Estimates for ideal, clean interfaces

When the Au(001)/TiSi2(111) (C49 type) interface is calculated with ML-predicted r2SCAN+rVV10 (remark: this method has passed no lab check, and failed one on pairs that react), the work of separation is 2.25 J/m².
We ran ML-predicted r2SCAN+rVV10 on Ti5Al2C3(0001) [R-3m] deposited on YGa2(10-11) [P6/mmm] and found that its work of separation is 3.13 J/m².
When Ga2O3(100) [C2/m] deposited on LaOBr(001) [P4/nmm] is calculated with ML-predicted r2SCAN+rVV10, the work of separation is 0.3 J/m².
We ran ML-predicted r2SCAN+rVV10 on P6/mmm ScB2(11-20) on P63/mcm Nb5N6(10-10) and found that its work of separation is 3.91 J/m².
When Cmce CoGe2(110) on Pm-3m NiAl(110) is calculated with ML-predicted r2SCAN+rVV10, the work of separation is 2.71 J/m².
When BiTi8O7(010) [Cmmm] deposited on TiSi2(111) [Fddd] is calculated with ML-predicted r2SCAN+rVV10, the work of separation is 1.45 J/m².
When Ta(110) [Im-3m] deposited on W2C(010) [Pbcn] is calculated with ML-predicted r2SCAN+rVV10, the work of separation is 5.47 J/m².
We ran ML-predicted r2SCAN+rVV10 on CuInSe2(103) [I-42d] deposited on BaSnO3(110) [Pm-3m] and found that its work of separation is 0.97 J/m².
We ran ML-predicted r2SCAN+rVV10 on FeP2(101) [Pnnm] deposited on Cu2WS4(001) [I-42m] and found that its work of separation is 0.69 J/m².
We ran ML-predicted r2SCAN+rVV10 on CuS(0001) [P63/mmc] deposited on TiIr3(111) [Pm-3m] and found that its work of separation is 2.51 J/m².
When Cr2AlC(0001) [P63/mmc] deposited on Si(111) [Fd-3m] is calculated with ML-predicted r2SCAN+rVV10 (remark: this method failed a lab check: work of separation), the work of separation is 3.88 J/m².
When Fm-3m Ir(111) on I41/a SrZnF4(112) is calculated with ML-predicted r2SCAN+rVV10 (remark: this method failed a lab check: work of separation), the work of separation is 0.8 J/m².
When ScAs(100) [Fm-3m] deposited on MoO2(100) [P42/mnm] is calculated with ML-predicted r2SCAN+rVV10, the work of separation is 1.2 J/m².
We ran ML-predicted r2SCAN+rVV10 on C(0001) [P63/mmc] deposited on FeNi(001) [P4/mmm] and found that its work of separation is 0.92 J/m².
When Rh(001) on WB(112) (α-MoB structure) is calculated with ML-predicted r2SCAN+rVV10 (remark: this method has passed no lab check, and failed one on pairs that react), the work of separation is 5.05 J/m².
When Ba(110) on PtCoO2(01−12) (delafossite structure) is calculated with ML-predicted r2SCAN+rVV10 (remark: this method has passed no lab check, and failed one on pairs that react), the work of separation is 2.31 J/m².
When TiSi(001) [Pnma] deposited on RbLaO2(0001) [R-3m] is calculated with ML-predicted r2SCAN+rVV10 (remark: this method failed a lab check: work of separation), the work of separation is 0.49 J/m².
We ran ML-predicted r2SCAN+rVV10 on BaSe(100) [Fm-3m] deposited on MgO(100) [Fm-3m] and found that its work of separation is 0.42 J/m².
We ran ML-predicted r2SCAN+rVV10 on P63/mmc Pt2Si3(10-10) on Pm-3m LaMg(100) and found that its work of separation is 2.97 J/m².
We ran ML-predicted r2SCAN+rVV10 on CoGa3(001) [P42/mnm] deposited on KN3(001) [I4/mcm] (remark: this method failed a lab check: work of separation) and found that its work of separation is 0.85 J/m².
We ran ML-predicted r2SCAN+rVV10 on Na(100) [Im-3m] deposited on B6P(0001) [R-3m] (remark: this method failed a lab check: work of separation) and found that its work of separation is 1.36 J/m².
When P4/mbm V3B2(201) on Fm-3m Li2S(110) is calculated with ML-predicted r2SCAN+rVV10 (remark: this method failed a lab check: work of separation), the work of separation is 1.62 J/m².
We ran ML-predicted r2SCAN+rVV10 on SmRh(110) [Pm-3m] deposited on Li2ZrF6(10-10) [P-31m] (remark: this method failed a lab check: work of separation) and found that its work of separation is 0.83 J/m².
When Cmc21 Si2N2O(100) on I41/amd ScPO4(110) is calculated with ML-predicted r2SCAN+rVV10, the work of separation is 1.93 J/m².
We ran ML-predicted r2SCAN+rVV10 on the CoAl(110)/rutile-structured IrO2(110) interface (remark: this method has passed no lab check, and failed one on pairs that react) and found that its work of separation is 3.18 J/m².
When Fm-3m Co2MnSn(100) on Fd-3m ZnAl2O4(110) is calculated with ML-predicted r2SCAN+rVV10 (remark: this method failed a lab check: work of separation), the work of separation is 1.86 J/m².
We ran ML-predicted r2SCAN+rVV10 on Ta3Al2C(100) [P4132] deposited on BaBr2(100) [Pnma] (remark: this method failed a lab check: work of separation) and found that its work of separation is 0.88 J/m².
We ran ML-predicted r2SCAN+rVV10 on As2Te3(001) [C2/m] deposited on SrZn2P2(0001) [P-3m1] and found that its work of separation is 0.51 J/m².
We ran ML-predicted r2SCAN+rVV10 on MoO2(10-1) [P21/c] deposited on Rb2O(111) [Fm-3m] (remark: this method failed a lab check: work of separation) and found that its work of separation is 0.77 J/m².
When Fm-3m Co2MnSn(110) on Pn-3m Cu2O(110) is calculated with ML-predicted r2SCAN+rVV10 (remark: this method failed a lab check: work of separation), the work of separation is 2.22 J/m².
When CuCl(110) [F-43m] deposited on K2PtCl6(110) [Fm-3m] is calculated with ML-predicted r2SCAN+rVV10, the work of separation is 0.23 J/m².
We ran ML-predicted r2SCAN+rVV10 on Pm-3m YB6(111) on I4/mmm Ba2ZnN2(001) (remark: this method failed a lab check: work of separation) and found that its work of separation is 0.86 J/m².